Neural-network predictions for known or invented materials:

## Pd$_{2}$ZnFr$_{6}$Br$_{6}$F$_{6}$ (space group I$\bar{4}$2d)
ML-r²SCAN + SOC results
k-linear spin-splitting coefficient of the valence band: 0.068 eV Å

## SnLi$_{2}$Si$_{2}$O$_{7}$ (space group P$\bar{1}$)
ML-r²SCAN + SOC results
k-linear spin-splitting coefficient of the valence band: 0.000 eV Å

## C$_{6}$H$_{2}$O$_{2}$N$_{2}$I$_{2}$ (space group P$\bar{1}$)
ML-r²SCAN + SOC results
k-linear spin-splitting coefficient of the valence band: 0.000 eV Å

## TiMnBi$_{2}$O$_{6}$ (space group R3)
ML-r²SCAN + SOC results
k-linear spin-splitting coefficient of the valence band: 0.177 eV Å

## KCsI$_{2}$ (space group P4/mmm)
ML-r²SCAN + SOC results
k-linear spin-splitting coefficient of the valence band: 0.000 eV Å

## K2Rb2SnPbF12 (space group Fm-3m)
ML-r²SCAN + SOC results
k-linear spin-splitting coefficient of the valence band: 0.000 eV Å

## ULa$_{2}$Ca$_{3}$As$_{6}$ (space group C2/m)
ML-r²SCAN + SOC results
k-linear spin-splitting coefficient of the valence band: 0.000 eV Å

## PuCa$_{7}$N$_{6}$ (space group Ibam)
ML-r²SCAN + SOC results
k-linear spin-splitting coefficient of the valence band: 0.000 eV Å

## Na$_{2}$Se$_{2}$O$_{7}$ (space group Pnma)
ML-r²SCAN + SOC results
k-linear spin-splitting coefficient of the valence band: 0.000 eV Å

## ZnKSbTe$_{3}$ (space group P2$_{1}$/m)
ML-r²SCAN + SOC results
k-linear spin-splitting coefficient of the valence band: 0.000 eV Å

## CuSrCsBr$_{4}$ (space group P2$_{1}$/m)
ML-r²SCAN + SOC results
k-linear spin-splitting coefficient of the valence band: 0.000 eV Å

## Li10Cd2Si5Hg3Se20 (space group P21)
ML-r²SCAN + SOC results
k-linear spin-splitting coefficient of the valence band: 0.135 eV Å

## C4H8P10S2 (space group P-1)
ML-r²SCAN + SOC results
k-linear spin-splitting coefficient of the valence band: 0.000 eV Å

## Sr2CaInO4F (space group Fmmm)
ML-r²SCAN + SOC results
k-linear spin-splitting coefficient of the valence band: 0.000 eV Å

## CsUNbO6 (space group P21/c)
ML-r²SCAN + SOC results
k-linear spin-splitting coefficient of the valence band: 0.000 eV Å

## P$_{2}$N$_{6}$H$_{10}$S (space group P2$_{1}$/c)
ML-r²SCAN + SOC results
k-linear spin-splitting coefficient of the valence band: 0.000 eV Å

## Na$_{3}$TiO$_{4}$H (space group P2$_{1}$/m)
ML-r²SCAN + SOC results
k-linear spin-splitting coefficient of the valence band: 0.000 eV Å

## Sn$_{2}$RbKS$_{2}$O$_{8}$F$_{2}$ (space group P$\bar{1}$)
ML-r²SCAN + SOC results
k-linear spin-splitting coefficient of the valence band: 0.000 eV Å

## RbCsTe$_{5}$ (space group P2$_{1}$)
ML-r²SCAN + SOC results
k-linear spin-splitting coefficient of the valence band: 0.132 eV Å

## SnRb$_{4}$GeTe$_{6}$ (space group P1)
ML-r²SCAN + SOC results
k-linear spin-splitting coefficient of the valence band: 0.208 eV Å

## Sr$_{4}$Ge$_{2}$Se$_{9}$ (space group Pbam)
ML-r²SCAN + SOC results
k-linear spin-splitting coefficient of the valence band: 0.000 eV Å

## Bi$_{6}$UO$_{12}$ (space group P3)
ML-r²SCAN + SOC results
k-linear spin-splitting coefficient of the valence band: 0.150 eV Å

## GaSCl (space group Pca2$_{1}$)
ML-r²SCAN + SOC results
k-linear spin-splitting coefficient of the valence band: 0.121 eV Å

## Cs2RbPaTe4 (space group P2/m)
ML-r²SCAN + SOC results
k-linear spin-splitting coefficient of the valence band: 0.000 eV Å

## AlNa$_{3}$Sb$_{2}$ (space group Ibam)
ML-r²SCAN + SOC results
k-linear spin-splitting coefficient of the valence band: 0.000 eV Å

## C$_{8}$H$_{12}$Br$_{2}$Te (space group C2/c)
ML-r²SCAN + SOC results
k-linear spin-splitting coefficient of the valence band: 0.000 eV Å

## RbPb$_{4}$As$_{3}$O$_{12}$ (space group P6$_{3}$)
ML-r²SCAN + SOC results
k-linear spin-splitting coefficient of the valence band: 0.090 eV Å

## InErZnSe$_{3}$ (space group Cmcm)
ML-r²SCAN + SOC results
k-linear spin-splitting coefficient of the valence band: 0.000 eV Å

## BiNdTeO$_{6}$ (space group P$\bar{3}$1c)
ML-r²SCAN + SOC results
k-linear spin-splitting coefficient of the valence band: 0.000 eV Å

## MgCsPS$_{4}$ (space group P2$_{1}$/m)
ML-r²SCAN + SOC results
k-linear spin-splitting coefficient of the valence band: 0.000 eV Å

## Cd$_{3}$Li$_{2}$Cl$_{8}$ (space group C2/m)
ML-r²SCAN + SOC results
k-linear spin-splitting coefficient of the valence band: 0.000 eV Å

## SnGe2Pd6O18 (space group C2/m)
ML-r²SCAN + SOC results
k-linear spin-splitting coefficient of the valence band: 0.000 eV Å